Estimated by a model fitted to DFT

| crystal | symmetry | case | functional | remark | result |
|---|---|---|---|---|---|
| C | Fd-3m | 1NN complex of the As-on-C substitution with Bi occupying one C site | ML-predicted HSE06 | - | Fermi-level-dependent binding energy at mid-gap -1.64 eV |
| wurtzite GaN | - | Ca in place of one Ga atom paired with Y replacing a Ga atom | surrogate HSE06 | shallow levels aren't counted | ε(+1/0) above the valence band maximum 0.11 eV |
| θ-Al2O3 | - | Y replacing an Al atom paired with a Fe atom at an interstitial site | estimated HSE06 | - | defect-pair binding energy for Y_Al(0) + Fe_i(+1) → Y_Al–Fe_i(+1) 0.19 eV |
| quartz-type GeO2 | - | nearest-neighbor pair of S on the O site and K in place of one Ge atom | ML-HSE06 | shallow levels aren't counted | location of ε(+2/+1) above the valence band edge 1.85 eV |
| rutile (TiO2) | - | 1NN complex of a vacant O site with substitutional P on the Ti site | ML-predicted HSE06 | - | pair binding energy at total charge +1 0.63 eV |
| zinc-blende InP | F-43m | B on the In site next to Se substituting for P | estimated HSE06 | - | binding energy when E_F lies at mid-gap 0 eV |
| 4H-SiC | P63mc | one F atom in place of a host C atom in the first coordination shell of K at an interstitial site | ML-predicted HSE06 | shallow levels aren't counted | position of the +1/0 level above the VBM 2.34 eV |
| MgO | Fm-3m | Sc replacing a Mg atom next to a Fe_i interstitial | ML-predicted HSE06 | shallow levels aren't counted | energy of the 0/-1 transition above the valence band top 6.38 eV |
| C-type Sc2O3 | - | one Ti atom in place of a host Sc atom and the Sc monovacancy side by side | ML-predicted HSE06 | shallow levels aren't counted | ε(-2/-3) referenced to the valence band edge 4.84 eV |
| silicon | - | one Be atom in place of a host Si atom adjacent to Be at a site normally held by Si | ML-estimated HSE06 | shallow levels aren't counted | position of the -3/-4 level above the VBM 1 eV |
| Hf0.5Zr0.5O2 in hafnia's polar orthorhombic form, with Hf and Zr in alternate (001) planes | - | Ta_Hf-Be_i pair | ML-predicted HSE06 | - | fixed-charge binding energy for Ta_Hf(+1) + Be_i(+2) → Ta_Hf–Be_i(+3) -0.09 eV |
| rutile SnO2 | - | complex of the Al-on-Sn substitution and one Zr atom in place of a host Sn atom at nearest-neighbour separation | ML-estimated HSE06 | - | binding energy for Al_Sn(-1) + Zr_Sn(0) → Al_Sn–Zr_Sn(-1) 0.07 eV |
| w-AlN | - | one W atom in place of a host Al atom next to Hf on the Al sublattice | ML-predicted HSE06 | - | pair binding energy at total charge +3 -0.92 eV |
| bixbyite In2O3 | - | antimony atom occupying an indium site beside germanium in place of one indium atom | surrogate HSE06 | - | neutral-state association energy -0.58 eV |
| 2H-MoS2 | P63/mmc | 1NN complex of substitutional Ti on the Mo site with S substituting for Mo | ML-HSE06 | shallow levels aren't counted | transition level for 0/-1 relative to the VBM 0.16 eV |
| monoclinic HfO2 | - | first-neighbour pair formed by interstitial Li and W occupying one Hf site | ML-predicted HSE06 | - | binding energy associated with W_Hf(-1) + Li_i(+1) → W_Hf–Li_i(0) 0.55 eV |
| hexagonal BN | - | nearest-neighbor pair of a nickel interstitial and magnesium replacing a boron atom | estimated HSE06 | - | E_B (neutral) 3.12 eV |
| HfSiO4 | I41/amd | nearest-neighbour configuration of Ni at a site normally held by Hf and Be at a site normally held by Si | surrogate HSE06 | - | binding energy associated with Be_Si(-2) + Ni_Hf(-1) → Be_Si–Ni_Hf(-3) -0.27 eV |
| monoclinic ZrO2 | - | Cu_Zr substitution next to a nickel atom at an interstitial site | surrogate HSE06 | - | stabilization energy of the pair in Cu_Zr(-3) + Ni_i(+1) → Cu_Zr–Ni_i(-2) 1.93 eV |
| Ga2O3 | - | interstitially diffusing Cr with charge +1, β-phase | surrogate r2SCAN | - | activation energy for migration 0.33 eV |
| SiO2 | - | diffusing Zr interstitials in charge state +4, α-quartz | surrogate r2SCAN | - | migration barrier 1.1 eV |
| beta-Si3N4 | P63/m | Y atom occupying a Si site beside B on the Si site | ML-estimated HSE06 | shallow levels aren't counted | position of the 0/-1 level above the VBM 1.12 eV |
| germanium | - | Ti in interstitial configuration with charge 0 | ML-predicted HSE06 | - | diffusion barrier 1.22 eV |
| GaSb | F-43m | substitutional Cd on the Ga sublattice diffusing with a Ga vacancy carrying total charge -4, zinc-blende | ML-predicted HSE06 | - | migration enthalpy 2.21 eV |